Estimated by a model fitted to DFT

Q: What does estimated r2SCAN+rVV10 give for R32 Ni3Se2(10-11) on I4/mcm W2B(211)?
A: The work of separation is 2.7 J/m².

Q: What does estimated r2SCAN+rVV10 give for a film of hexagonal MnBi(10-10) on perovskite LaLuO<sub>3</sub>(100) (remark: this method failed a lab check: work of separation)?
A: The work of separation is 1.2 J/m².

Task: estimate the estimated r2SCAN+rVV10 result for Fm-3m Ag(111) on I4/mmm NbPd3(112).
Answer: work of separation 3.1 J/m²

Q: What does estimated r2SCAN+rVV10 give for a film of cubic AlP(110) on tetragonal BiOI(001)?
A: The work of separation is 0.2 J/m².

Q: What does estimated r2SCAN+rVV10 give for a film of tetragonal TiAl<sub>3</sub>(101) on cubic SrO(100) (remark: this method failed a lab check: work of separation)?
A: The work of separation is 1.5 J/m².

Q: What does estimated r2SCAN+rVV10 give for Ru(0001) bonded to orthorhombic perovskite-type LaScO<sub>3</sub>(010) (remark: this method failed a lab check: a work of adhesion's change between two substrates)?
A: The work of separation is 1.5 J/m².

Task: estimate the estimated r2SCAN+rVV10 result for a film of monoclinic NbAs<sub>2</sub>(20-1) on C49 ZrSi<sub>2</sub>(010).
Answer: work of separation 2.9 J/m²

Q: What does estimated r2SCAN+rVV10 give for a film of rhombohedral Sb(0001) on cubic CdSe(111)A (remark: this method failed a lab check: work of separation)?
A: The work of separation is 0.4 J/m².